crystalline Au₃Mo–amorphous HfSiO₄ interface, with 7 interfacial O atoms per nm² | ML-r2SCAN (remark: a learned potential made the glass; this method failed a lab check) | effective work function (EWF) 6.0 eV
MnNi2Ge2 (Cm), (010) surface | ML-r2SCAN | E_surf 1.4 J m-2